Estimates, from a fitted model

For each compound: ML-estimated elastic constant C44 [GPa]; ML-estimated modulus of compression [GPa]
Rb₂AgBiBr₆ is 7.7 23
Nb₀.₃₃Pb₀.₆₇ is 23.6 75
FeAlCu is 66 120
Mg₀.₂₃Nb₀.₇₇PbO₃ (Pm3̄m, No. 221) is 63 100
Na₃AlO₃ is 33.9 64
TbNb₂ (Fd3̄m, No. 227) is 18.2 100
CdNi₃Te₄ is 29.2 69
Y2Se7Ge2 is 18.4 41
CsH₃I₄ is 4.29 7.7
Zr0.95Dy0.05Si1.67 is 104 130
ordered Rb₀.₅K₀.₅Li₂CoCl₅ is 9.3 21
Cu₀.₉₉Au₀.₀₁ (Fm3̄m, No. 225) is 76 140
K3Na2SeI3Br6 is 5.9 13
ZrTl₃ is 35.0 69
AgGaMo₂ is 88 170
Ta₀.₉₈W₀.₀₂ (Im3̄m, No. 229) is 84 200
AgS₃ is 11.9 23
F₁.₉Cl₀.₁ (P6₃/mmc, No. 194) is 1.98 6.3
P3Au is 36.3 75
iron monoantimonide (FeSb) is 66 80
Yb₀.₂Lu₀.₈ (Fm3̄m, No. 225) is 29.4 33
Li₉La₃EuCl₂₁ is 15.5 32
Pt0.99Ni0.01 is 82 290
LuNi₂B₂Se is 65 150
manganese disilicide (MnSi₂) is 117 150
EuTi0.93Nb0.07O3 is 106 180
Pt₀.₇Y₀.₃ is 84 170
NaCdH₃ is 15.0 23
lithium chlorate (LiClO₃) is 13.4 27
Na₃Ti₂Zn₃F₁₇ is 30.1 49
Sr₂PdTiH₀.₁₈O₅.₈₂ is 75 160
Mn₃Al₂(TiO₄)₃ is 87 170